All values below are estimates from a machine-learned model of what the named method would give, not calculations or measurements. Some random noise has been added.

For the first-neighbour pair formed by one Zn atom in place of a host Ga atom and the Co interstitial in GaN, the defect-pair binding energy (all species neutral, positive for attraction) expected from ML-estimated HSE06 is 3.3 eV.
With exchange and correlation described by ML-estimated HSE06, the pairing energy (isolated neutral defects minus neutral pair, positive if bound) for the Ti_i defect captured by an empty O lattice site in quartz-type GeO2 is 2.1 eV.
Going by ML-estimated HSE06, the neutral-pair binding energy (positive when the pair is more stable than its separate neutral parts) for a complex of Br on the N sublattice and Ca on the Ga sublattice at nearest-neighbour separation in wurtzite GaN should be about 3.2 eV.
For the defect binding energy (pair and separate parts all uncharged, positive means bound) for an interstitial Ru atom and the Al_i defect side by side in GaSb, the ML-estimated HSE06 value is about 1.7 eV.
The ML-estimated HSE06 prediction for the defect-defect binding energy of substitutional Hf on the Sn site in the first coordination shell of the S-on-O substitution in rutile SnO2 (remark: all defects neutral) is about 0.58 eV.
In ML-estimated HSE06, the pair binding strength (energy by which the neutral pair lies below its separate neutral constituents) associated with a single Zr interstitial as a nearest neighbour of Cd at a site normally held by Hf in HfO2 (Pca21) is 6.91 eV.
We consider BN (P63/mmc) containing the F_N substitutional defect and Cd substituting for B as nearest neighbours, for which the ML-estimated HSE06 pair dissociation energy (energy needed to split the neutral pair into isolated neutral defects) is 6.9 eV.
With ML-estimated HSE06, the pair binding strength (energy by which the neutral pair lies below its separate neutral constituents) for tetragonal SrTiO3 with Na substituting for Ti sitting right next to Ta at an interstitial site is about 6.0 eV.
Q: What is the ML-estimated HSE06 defect-defect binding energy for ZnO containing one Sc atom in an interstitial position and an interstitial Li atom as nearest neighbours (remark: all defects neutral)? A: 0.1 eV.
We report the ML-estimated HSE06 defect-pair binding energy for the 1NN complex of one Zn atom in an interstitial position with Pd substituting for Cd in CdTe (remark: all defects neutral) as 1.9 eV.
